Estimated by a model fitted to DFT

m-HfO2, complex of a Mo atom occupying a Hf site and a Se atom occupying an O site / ML-estimated HSE06 / energy lowering upon pairing, Mo_Hf(+2) + Se_O(+4) → Mo_Hf–Se_O(+6): -1.5 eV
4H-SiC (P63mc), complex of oxygen substituting for carbon and an Y_Si substitution / estimated HSE06 / binding energy for O_C(+1) + Y_Si(-1) → O_C–Y_Si(0): 2.31 eV